These calculated values have been blurred a little, so none is exact.

The entry for monolayer HfSe2 on PdTe2 (remark: this method failed a lab check: a barrier's change between two contacts, against spectra) records the approximate r2SCAN+rVV10 with HSE06 band edges electron barrier height as 0.22 eV.
Approximate r2SCAN with HSE06 band edges predicts the electron barrier height for the Sc3Si5/c-BN(001) contact (remark: this method failed its lab check) to be 2.6 eV.
With the approximate r2SCAN with HSE06 band edges functional, the electron barrier height for NbB2 on Si(111) (remark: this method failed its lab check) works out to about 0.48 eV.
Within the approximate r2SCAN with HSE06 band edges approximation, the electron barrier height for the HfNi2Si2/ZnO(10-10) contact (remark: this method failed its lab check) takes the value about 0.1 eV.
The entry for Sr on α-Ga2O3(0001) (remark: this method failed its lab check) records the approximate r2SCAN with HSE06 band edges electron barrier height as about -0.11 eV.
The entry for P42/mnm IrO2(110) on P4mm BaTiO3(100) (remark: this method failed a lab check: a barrier's change between two metals on one substrate) records the approximate r2SCAN+rVV10 with HSE06 band edges electron barrier height as 1.00 eV.
Question: For the RhSi/ZnO(0001) contact (remark: this method failed its lab check), what is the electron barrier height in approximate r2SCAN with HSE06 band edges? Answer: -2.7 eV.
According to approximate r2SCAN with HSE06 band edges, the electron barrier height for Ni2Si on 6H-SiC(0001) (remark: this method failed its lab check) equals 1.2 eV.
